Machine-learning estimates, not calculations

Within ML-r2SCAN+rVV10, C49 HfGe2(010)/orthorhombic Ca2Si(001) (remark: this method failed a lab check: work of separation) is found to have a work per unit area to separate the interface into two free surfaces of 1.64 J/m².
Within ML-r2SCAN+rVV10, I4/mcm Nb5Si3(101) on Pmc21 AlGaN2(100) [wurtzite (11-20)] (remark: this method failed a lab check: work of separation) is found to have a work per unit area to separate the interface into two free surfaces of 2.87 J/m².
Within ML-r2SCAN+rVV10, orthorhombic Pd2B(010)/cubic PbS(100) (remark: this method failed a lab check: work of separation) is found to have a work per unit area to separate the interface into two free surfaces of 1.19 J/m².
P42/ncm AuBr(001) on Fm-3m NaF(100) was studied in ML-r2SCAN+rVV10, where its work per unit area to separate the interface into two free surfaces equals 0.17 J/m².
I4/mmm Ca2ZnN2(110) on I-42d SiO2(001) was studied in ML-r2SCAN+rVV10, where its work per unit area to separate the interface into two free surfaces equals 2.42 J/m².
Within ML-r2SCAN+rVV10, NaCl-type ThP(100)/CrB-type TaB(111) is found to have a work per unit area to separate the interface into two free surfaces of 2.36 J/m².
orthorhombic Ag3Sn(001)/monoclinic Ir4Si5(001) was studied in ML-r2SCAN+rVV10, where its work per unit area to separate the interface into two free surfaces equals 2.13 J/m².
cubic MgPd(110)/α-Ti2Se(100) was studied in ML-r2SCAN+rVV10, where its work per unit area to separate the interface into two free surfaces equals 2.25 J/m².